Estimates, from a fitted model

For each compound: ML-estimated formation enthalpy [eV/atom]; ML-estimated volume per atom [Å³]; ML-estimated incompressibility [GPa]
Br$_{11}$Cs$_{3}$Er$_{2}$Fe -1.93 34.7 16
AlH$_{6}$K$_{3}$ -0.32 15.42 22
Ba$_{0.513}$Eu$_{0.499}$Ti$_{0.95}$Mn$_{0.06}$O$_{2.93}$ -3.42 12.55 150
Ni$_{2}$O$_{7}$W$_{4}$ -1.51 10.91 220
P$_{5}$Sn$_{3}$ (P6$_{3}$/mcm, no. 193) -0.12 21.3 49
O$_{4}$PRh -1.79 11.41 90
CuF$_{6}$Rb$_{2}$ (Fm$\bar{3}$m, no. 225) -2.19 16.85 20
B$_{6}$Ge 0.26 9.99 130